Rough figures, taken from calculations and perturbed at random.

The table lists the approximate r2SCAN unrelaxed work of separation for a film of crystalline Hf3Nb on amorphous HfO2, with 4.5 interfacial O atoms per nm² (remark: a learned potential made the glass) as 2.9 J/m².
In this work, the binding energy (positive if they attract) (between neutral defects) for the O-Be pair (O_N–Be_B) in h-BN (P63/mmc) at the approximate HSE06 level is 6.05 eV.
Method: approximate r2SCAN; property: lowest energy found relative to the nearest pair (charge 0, 4.37 Å apart); structure: the Y-Y pair (Y_Al–Y_Al) in 2H-AlN; value: -0.2 eV.
For the Ga-C pair (Ga_Al–C_Al) in sapphire (Al2O3), the approximate HSE06 transition level below conduction band (+3/+2) is 7.47 eV.
Approximate r2SCAN+rVV10 with HSE06 band edges puts the hole barrier for LaPt2 (111) on trigonal SiO2 (10-10) (remark: this method failed a lab check: a barrier's change between two metals on one substrate) at 4.7 eV.
Using approximate HSE06 (VASP, unrelaxed), we find that the segregation energy from the bulk for the Al-for-Si substitution in layer 4 of a-Ti0.50(Si,Ge)0.50/Si0.5Ge0.5 interface sample 3 (site 1, NN: 1 Ge + 3 Si) is -0.19 eV.
Going by approximate r2SCAN, the unrelaxed work of separation for a film of Os3Hf on amorphous SiO2 (remark: a learned potential made the glass) should be about 2.17 J/m².
Checked the approximate r2SCAN lowest energy found relative to the nearest pair (charge -1, 3.64 Å apart) for C on N's site next to Y on Al's site in wurtzite AlN (P63mc) and got -0.32 eV.
Q: What is the approximate HSE06 binding energy (positive if they attract) (Ge_In(+1) + H_i(+1) → Ge_In–H_i(+2)) for the H-Ge pair (H_i–Ge_In) in c-In2O3? A: -0.30 eV.
Checked the approximate r2SCAN+rVV10 with HSE06 band edges hole barrier from the lower sheet into the upper for the 2D heterostructure PtSTe/PtTe2 (remark: this method failed a lab check: barrier for holes) and got 0.22 eV.
In the approximate HSE06 description of Se on Si's site next to Te on Si's site in diamond cubic Si (Fd-3m), the binding energy (positive if they attract) (between neutral defects) is about 1.2 eV.
Approximate r2SCAN | the Ge-C pair (Ge_Zr–C_O) in m-ZrO2 | lowest energy found relative to the nearest pair (charge -2, 4.27 Å apart) | about 1.0 eV
Using approximate r2SCAN, we find that the segregation energy (from the interior of Si0.5Ge0.5) for selenium occupying Ge or Si lattice sites at the interface of Si0.5Ge0.5 on (111)-oriented silicon (at a coverage of 1.95 × 10¹⁴ atoms cm⁻²) (remark: the alloy is an ordered stand-in) is 0.0 eV.
For a system consisting of R-3m Ca2PI(0001) on Fd-3m La2Zr2O7(110), the approximate r2SCAN+rVV10 with HSE06 band edges valence offset (film less substrate) is 1.4 eV.
The predicted segregation energy from the bulk for C in a void of the film (site 2, with 3 Ti, 1 Ge and 4 Si as neighbours) at a contact of amorphous Ti0.50(Si,Ge)0.50 on Si0.5Ge0.5, sample 16, using approximate HSE06 + spin-orbit coupling, is -0.87 eV.
Based on approximate r2SCAN, the lowest energy found relative to the nearest pair (charge 0, 4.01 Å apart) for the As-Al pair (As_Ge–Al_Ge) in diamond-cubic Ge is estimated at 0.32 eV.
